Estimates for ideal, clean interfaces

## NiSb2(010) (Pnnm)/Sr2B2O5(100) (P2_1/c) interface
ML-estimated r2SCAN+rVV10 results
remark: this method failed a lab check: work of separation
work of separation W_sep: 0.51 J/m^2

## Pm-3m ScPd3(100) on I4/mmm SnF4(001)
ML-estimated r2SCAN+rVV10 results
remark: this method failed a lab check: work of separation
work of separation W_sep: 2.28 J/m^2

## TaAs(101) (I4_1md)/ZrO2(111) (Fm-3m) interface
ML-estimated r2SCAN+rVV10 results
remark: this method failed a lab check: work of separation
work of separation W_sep: 1.32 J/m^2

## Nb(100) (Im-3m)/Zr2Si(001) (I4/mcm) interface
ML-estimated r2SCAN+rVV10 results
work of separation W_sep: 4.7 J/m^2

## R-3m Ba2PCl(10-14) on F-43m GaP(110)
ML-estimated r2SCAN+rVV10 results
work of separation W_sep: 0.78 J/m^2

## MoS2(0001) (R3m)/4H SiC(0001)B interface
ML-estimated r2SCAN+rVV10 results
work of separation W_sep: 0.74 J/m^2

## Ni2Si(100) (Pnma)/Zn3Mo2O9(101) (P2_1/m) interface
ML-estimated r2SCAN+rVV10 results
remark: this method failed a lab check: work of separation
work of separation W_sep: 1.41 J/m^2

## P63/mmc Tc(10-10) on Pnma Ir3Si4(100)
ML-estimated r2SCAN+rVV10 results
work of separation W_sep: 4.22 J/m^2

## Fe2B(101) (I4/mcm)/AlInN2(110) (Pmc2_1) [wurtzite (10-10)] interface
ML-estimated r2SCAN+rVV10 results
remark: this method failed a lab check: work of separation
work of separation W_sep: 1.91 J/m^2

## HfW2(100) (Fd-3m)/PdGa(100) (P2_13) interface
ML-estimated r2SCAN+rVV10 results
work of separation W_sep: 3.73 J/m^2

## Zr5Si3(10-10) (P6_3/mcm)/RuSi(110) (P2_13) interface
ML-estimated r2SCAN+rVV10 results
remark: this method failed a lab check: work of separation
work of separation W_sep: 4.17 J/m^2

## Ta2Si(112) (I4/mcm)/YSi(001) (Cmcm) interface
ML-estimated r2SCAN+rVV10 results
work of separation W_sep: 3.01 J/m^2

## R-3 CrI3(0001) on Fd-3m Si(111)
ML-estimated r2SCAN+rVV10 results
work of separation W_sep: 0.7 J/m^2

## CaZrO3(010) (Pnma)/ScF3(100) (Pm-3m) interface
ML-estimated r2SCAN+rVV10 results
work of separation W_sep: 1.3 J/m^2

## Nb4N5(001) (I4/m)/CaIr2P2(10-10) (P3_221) interface
ML-estimated r2SCAN+rVV10 results
remark: this method failed a lab check: work of separation
work of separation W_sep: 1.9 J/m^2

## I4/mmm HfH2(101) on C2/m ZnV2O6(001)
ML-estimated r2SCAN+rVV10 results
remark: this method failed a lab check: work of separation
work of separation W_sep: 1.95 J/m^2

## P-421c Pd4Se(100) on Pnma SrRuO3(100)
ML-estimated r2SCAN+rVV10 results
work of separation W_sep: 2.06 J/m^2

## Nb6C5(110) (C2/m)/TiO2(101) (I4_1/amd) interface
ML-estimated r2SCAN+rVV10 results
remark: this method failed a lab check: work of separation
work of separation W_sep: 2.13 J/m^2

## La(111) on Mo-ended Mo3Si(001) (A15 structure)
ML-estimated r2SCAN+rVV10 results
remark: this method has passed no lab check, and failed one on pairs that react
work of separation W_sep: 2.96 J/m^2

## P63/mmc Sr(10-11) on Pnma Cr3C(001)
ML-estimated r2SCAN+rVV10 results
work of separation W_sep: 2.36 J/m^2

## Pm-3m LaPd3(111) on R-3m Ba3As2O8(0001)
ML-estimated r2SCAN+rVV10 results
remark: this method failed a lab check: work of separation
work of separation W_sep: 1.19 J/m^2

## Fm-3m NdTe(100) on Fm-3m Co(110)
ML-estimated r2SCAN+rVV10 results
work of separation W_sep: 2.18 J/m^2

## Fm-3m Ir(100) on I-42m Cu2CdSiTe4(103)
ML-estimated r2SCAN+rVV10 results
remark: this method failed a lab check: work of separation
work of separation W_sep: 3.17 J/m^2

## Y2C3(100) (I-43d)/ScS(100) (Fm-3m) interface
ML-estimated r2SCAN+rVV10 results
work of separation W_sep: 1.24 J/m^2

## Hf(10-11) (P6_3/mmc)/Pt(111) (Fm-3m) interface
ML-estimated r2SCAN+rVV10 results
work of separation W_sep: 5.84 J/m^2

## C(0001) (P6_3/mmc)/CaAgAs(0001) (P-62m) interface
ML-estimated r2SCAN+rVV10 results
remark: this method failed a lab check: work of separation
work of separation W_sep: 0.32 J/m^2

## Hf2S(10-10) (P6_3/mmc)/V2B3(010) (Cmcm) interface
ML-estimated r2SCAN+rVV10 results
work of separation W_sep: 3.31 J/m^2

## Ti6Ge5(011) (Ibam)/Ta2C(0001) (P-3m1) interface
ML-estimated r2SCAN+rVV10 results
work of separation W_sep: 3.83 J/m^2

## IrAs3(100) (Im-3)/SnF3(100) (Fm-3m) interface
ML-estimated r2SCAN+rVV10 results
work of separation W_sep: 0.4 J/m^2

## PrMg2(100) (Fd-3m)/ZrNi3(0001) (P6_3/mmc) interface
ML-estimated r2SCAN+rVV10 results
work of separation W_sep: 2.9 J/m^2

## ErMg(111) (Pm-3m)/Er(0001) (P6_3/mmc) interface
ML-estimated r2SCAN+rVV10 results
work of separation W_sep: 2.34 J/m^2

## BaS(100) (Fm-3m)/LaOF(001) (P4/nmm) interface
ML-estimated r2SCAN+rVV10 results
work of separation W_sep: 0.69 J/m^2